# Approximate values from a learned model (not calculations)

When Ca2CuSbO4 in #1 is calculated with ML-r²SCAN, the transverse speed of sound is 2.65 km s⁻¹.
We ran ML-r2SCAN+rVV10 on C8H16N2O8S2 in #2 and found that its transverse speed of sound is 2.26 km s⁻¹.